However they are worded, all statements below give machine-learned estimates of the named method's results, not calculations or measurements. Some random noise has been added.

Estimated HSE06 | S on F's site next to interstitial Cr in CaF2 (Fm-3m) | binding energy (positive if they attract) (between neutral defects) | 6.2 eV
The estimated HSE06 number for the pair binding energy (energy released on pairing) for neutral defects of the Al_{i}-S_{N} complex in h-BN is about 2.3 eV.
With estimated HSE06, the E_bind (energy cost of separating the pair) for neutral defects for the (Sb_{Zr} + Au_{Zr}) complex in baddeleyite (zirconia) is about 3.52 eV.
As for As_O-Co_Zr in monoclinic ZrO2 (P21/c), the binding energy Eb (positive if bound) for neutral pair from neutral constituents with estimated HSE06 comes out at 2.7 eV.
For the (C$_{\mathrm{i}}$–Ni$_{\mathrm{B}}$) defect complex in cubic boron arsenide, the binding energy (neutral pair from neutral constituents, isolated defects minus complex) expected from estimated HSE06 is 1.36 eV.
The binding energy (neutral pair from neutral constituents, positive = bound) for a defect pair of phosphorus incorporated on the tellurium sublattice and ruthenium incorporated on the cadmium sublattice in cubic cadmium telluride, according to estimated HSE06, is about 1.4 eV.
The entry for a single tantalum adatom next to a single oxygen adatom in WSe2 monolayer records the estimated HSE06 defect-pair binding energy (all species neutral, positive for attraction) as about 2.8 eV.
With the estimated HSE06 functional, the binding energy (positive if they attract) (between neutral defects) for the complex formed by bromine incorporated on the oxygen sublattice and yttrium incorporated on the tin sublattice in rutile SnO2 (P42/mnm) works out to about 3.2 eV.
In this work, the pairwise binding energy for a single ruthenium adatom taken up by a vacant W site in WS2 monolayer (remark: all defects neutral) at the estimated HSE06 level is 5.5 eV.
The estimated HSE06 result for the pair binding energy (neutral defects, energy released on pairing) of the V_O–Cu_Hf complex in monoclinic hafnium(IV) oxide is about 6.0 eV.
The estimated HSE06 binding energy E<sub>b</sub> (energy released on pairing) for neutral pair from neutral constituents for the nickel-tellurium pair (Ni<sub>Si</sub>–Te<sub>C</sub>) in zinc-blende carborundum is 3.6 eV.
For the binding energy (positive if they attract) (between neutral defects) for a defect pair of a Zr interstitial defect and a substitutional B impurity at the Hf site in monoclinic HfO$_2$ (No. 14), the estimated HSE06 value is about 7.6 eV.
The short answer is that the estimated HSE06 association energy (positive means attraction) for neutral pair from neutral constituents for C at an interstitial site adjacent to Mo at an interstitial site in beta-Ga2O3 is about 3.2 eV.
Here the complex binding energy (neutral defects, positive means attraction) for the Si<sub>P</sub>-Zr<sub>i</sub> complex in 3C-GaP is given by estimated HSE06 as 2.8 eV.
